Estimates, from a fitted model

Columns: ML-estimated band gap [eV]; ML-estimated Debye θ [K]; ML-estimated formation enthalpy [eV/atom]; ML-estimated coefficient of thermal conductivity [W/(m K)]; ML-estimated modulus of compression [GPa]
Na0.8Li0.2TmS2 (R-3m): 3.8, 300, -2.09, 2.60, 50
Cs0.6Rb0.4Cl: 8.1, 160, -2.27, 0.81, 17
RbDy(MoO4)2 (Pbcn): 3.7, 260, -2.52, 2.18, 40
HoAl4Cu3O12: 1.9, 700, -2.49, 5.3, 220
NaSmSe2: 2.9, 240, -1.91, 2.39, 39
Sn0.84In0.16S: 1.3, 220, -0.50, 0.72, 36
Nd3AgSnSe7: 1.7, 220, -1.50, 0.70, 55
Tl0.6K1.4Ga2SeO3: 2.8, 260, -1.75, 1.51, 49
KPrTiO4: 3.9, 450, -3.27, 1.97, 110
SrTc3PO14: 2.6, 320, -1.89, 1.98, 36
In1.32Ga0.68MgSe4: 2.4, 210, -0.90, 1.81, 37
Mo0.92Nb0.08Se2: 1.4, 250, -0.79, 19.0, 46
Li0.5H0.5FeP2O7: 2.8, 520, -2.25, 3.69, 63
SrDy2Te4: 1.5, 180, -1.69, 1.14, 42
Rb1.8Cs0.2PtBr6: 1.8, 120, -1.19, 0.59, 13
SnPPt: 0.62, 320, -0.55, 8.1, 150
Ni2Sb1.6Ru0.4S3O2: 0.9, 280, -0.74, 1.97, 62
RbY2Ta3Mo2O15: 1.8, 410, -2.98, 2.31, 140
Sn0.68Co0.32O2: 1.8, 500, -1.63, 13.6, 190
Li6CoCl6.32Br1.68: 3.8, 290, -1.80, 1.23, 29
Cu2W0.8Mo0.2S4: 2.0, 220, -0.51, 4.40, 25
Sr3NiTa2O9: 3.9, 440, -3.08, 2.74, 160
Mn0.85Mg0.15O: 3.8, 540, -2.18, 5.1, 150
Be3Dy2P4S20Ti2: 2.0, 280, -1.04, 1.23, 31
TeAsRh: 0.68, 350, -0.58, 9.2, 140
HfS1.99O0.01 (P-3m1): 2.0, 230, -1.79, 7.3, 38
Cu0.2Ni0.8O: 2.5, 520, -1.17, 12.2, 170
Ca3Zr3V2Cu3O17: 2.2, 450, -2.76, 2.07, 110
Cd(AuS)2 (I4_1/amd): 2.0, 140, -0.27, 1.12, 50
SiAg2Al2Se6: 2.7, 210, -0.70, 0.50, 42
BeIn2SiSe6: 2.4, 220, -0.70, 1.13, 39
Hg2AgAlS4 (I-42m): 1.6, 190, -0.54, 0.53, 58